NiSb2/β-Ga2O3(-201) / ML-r2SCAN with HSE06 band edges (remark: this method failed a lab check) / Ec − EF at the interface: 0.83 eV
(100)-oriented AgHCl2 surface in Pa-3, no. 205 / ML-r2SCAN / ionization potential: 6.87 eV
(150)-oriented CdGe2O5 surface in Cmcm, no. 63 / ML-r2SCAN / surface energy: 0.76 J m⁻²
LiAuIn in P63/mmc, (0001) surface / ML-r2SCAN / workfunction: 3.18 eV
Nb(110)/WB(110) interface / ML-r2SCAN+rVV10 (remark: this method failed a lab check) / work of separation W_sep: 4.61 J m⁻²
BaTaVO6 in Pmc2_1, no. 26 / ML-r2SCAN+rVV10 / E_form: -3.09 eV/atom
Nb3Ir/ZnO(0001) / ML-r2SCAN / interfacial energy γ: -1.14 J m⁻²
NaTa0.25Sb0.75O3/Sr0.5Pb0.5TiO3 on SrZrO3(001) / an ML model of a dielectric-dependent hybrid+SOC (remark: this method failed a lab check) / ΔEv (NaTa0.25Sb0.75O3 relative to Sr0.5Pb0.5TiO3): -1.19 eV
amorphous Ta0.63Si0.37O2.315 / ML-r2SCAN+rVV10 (remark: a learned potential made the glass) / mass density (ρ): 5.57 g/cm^3
amorphous Si0.92Sr0.08O1.92 / ML-HSE06 (remark: a learned potential made the glass) / estimated electronic band gap taking tail states into account: 5.65 eV
Ba2Cd2Bi3 in C2/m, no. 12 / ML-r2SCAN+rVV10 / bulk modulus B: 34.6 GPa
NaSi in P42/nmc / ML-r2SCAN / mean κ_lat at room temperature with no phonon–isotope scattering (r2SCAN phonon BTE): 0.74 W m-1 K-1
amorphous Te0.61Zr0.39O2 / ML-r2SCAN+rVV10 (remark: a learned potential made the glass) / formation energy: -2.07 eV/atom
Zr2Hf3Si4 in P4_12_12, no. 92 / ML-r2SCAN / estimated Eg: 0.00 eV
R-3m PtCoO2(0001) on I-43d Y2C3(110) / ML-r2SCAN+rVV10 (remark: this method failed a lab check) / work of separation W_sep: 5.17 J m⁻²
film of RbPrSe2(10-14) on CsN3(112) / ML-r2SCAN+rVV10 (remark: this method failed a lab check) / work of separation W_sep: 0.46 J m⁻²
Be2Cd4Ge3O12 in P2_1, no. 4, at a temperature of 300 K / ML-r2SCAN / isotopically pure lattice thermal conductivity: 2.67 W m-1 K-1
BaSrWO5 in Pnma, no. 62, at a temperature of 300 K / ML-r2SCAN / isotopically pure lattice thermal conductivity: 1.71 W m-1 K-1
amorphous Ti62B26Si12 oxide / ML-r2SCAN+rVV10 (remark: a learned potential made the glass) / Young modulus: 86 GPa
CaP10 in Cmc21, (110) surface, from the bulk band edges / ML-r2SCAN / ionization potential: 5.40 eV
K5Mn3F14 in Cccm / ML-r2SCAN+U and HSE06 / ε_inf: 2.12
CuMgScS3 in R3m, no. 160, substitutional Zr impurity at the Sc site (Zr(Sc)), under the most favorable growth conditions for the defect / ML-r2SCAN with HSE06 band edges (remark: further charges may be stable) / defect formation energy with EF halfway between the VBM and CBM: 0.36 eV
CeNiSb2 in Fm-3m, no. 225 / ML-LDA / rigidity modulus: 41.5 GPa
GaAs–InxAl1−xP (x = 0.375) heterointerface, strained to CdS (001) / ML-HSE06+SOC (remark: this method failed a lab check) / ΔEc (In0.375Al0.625P relative to GaAs): 0.26 eV